These calculated values have been blurred a little, so none is exact

At the approximate HSE06 level, N in place of one O atom paired with Ta replacing a Hf atom in polar orthorhombic HfO2 (remark: some electrons of N_O–Ta_Hf(-6) may be the host's own; N_O–Ta_Hf(-6) may not be converged; some electrons of N_O–Ta_Hf(-8) may be the host's own; N_O–Ta_Hf(-8) may not be converged) shows a transition level above valence band (-6/-8) of 5.86 eV.
At the approximate r2SCAN level, interstitial Co with charge 0 in θ-Al2O3 (unpaired electrons: 1) shows a kinetic barrier to long-range diffusion (along [0 1 0]) of 0.2 eV.
According to approximate HSE06, a single N atom replacing O next to N substituting for O in α-quartz SiO2 [P3221] (remark: the host may rearrange around N_O–N_O(0); N_O–N_O(0) may not be converged) has a binding energy of the pair in charge state 0 of 1.05 eV.
According to approximate HSE06, a nearest-neighbor pair of the tin vacancy and substitutional antimony on the tin sublattice in cassiterite (SnO2) (remark: Sb_Sn–v_Sn(+1) can rearrange into a lower defect; the host may rearrange around Sb_Sn–v_Sn(+1); the host may rearrange around Sb_Sn–v_Sn(0); Sb_Sn–v_Sn can rearrange into a lower defect) has a transition level above valence band (+1/0) of 1.64 eV.
At the approximate HSE06 level, Al at a site normally held by Si next to a single B atom replacing Si in beta-Si3N4 shows a Fermi-level-dependent binding energy at mid-gap of -0.33 eV.
At the approximate HSE06 level, the Mg_Hf-W_Hf complex in Hf0.5Zr0.5O2 in hafnia's polar orthorhombic form, with Hf and Zr in alternate (001) planes shows a binding energy (positive if they attract) (Mg_Hf(-2) + W_Hf(+1) → Mg_Hf–W_Hf(-1)) of 0.25 eV.
According to approximate HSE06, Mg on Ga's site next to Sn on Ga's site in β-Ga2O3 has an energy of the +1/0 transition below the conduction band bottom of 3.85 eV.
At the approximate HSE06 level, Sn on In's site next to Sn on In's site in InGaZnO4 [P2/m] (an ordered alloy) shows a binding energy in the neutral charge state of 0.27 eV.
At the approximate HSE06 level, a complex of a Ca atom occupying an Al site and Zr replacing an Al atom in wurtzite AlN [P63mc] shows a +1/0 charge-state transition energy above the VBM of 0.78 eV.
At the approximate HSE06 level, a nearest-neighbor pair of a Co_i interstitial and carbon in place of one silicon atom in diamond cubic Si [Fd-3m] shows a binding energy (positive if they attract) (between neutral defects) of 0.59 eV.
According to approximate HSE06, P on Si's site next to interstitial F in 4H-SiC has a complex binding energy with E_F at mid-gap of 0.33 eV.
At the approximate r2SCAN level, diffusing H interstitials with charge +1 in AlAs [F-43m] (zinc-blende) shows a migration barrier (in all three dimensions) of 0.59 eV.
At the approximate HSE06 level, P on the N sublattice immediately neighbouring C at a site normally held by N in wurtzite GaN [P63mc] shows a +3/+1 level, VBM-referenced of 0.38 eV.
At the approximate HSE06 level, the V_Ca-F_i complex in CaF2 [Fm-3m] (remark: the host may rearrange around v_Ca–F_i(+2); the host may rearrange around v_Ca–F_i(+1)) shows a E(+2/+1) − E_VBM of 0.02 eV.
At the approximate HSE06 level, one N atom in place of a host O atom and a vacancy on the O sublattice side by side in rock-salt MgO shows a binding energy (positive if they attract) (N_O(0) + v_O(+2) → N_O–v_O(+2)) of 0.3 eV.
At the approximate HSE06 level, one N atom in place of a host O atom paired with one F atom in an interstitial position at nearest-neighbour distance in bixbyite In2O3 [Ia-3] (remark: N_O–F_i can rearrange into a lower defect) shows a transition level for -1/-2 relative to the VBM of 2.06 eV.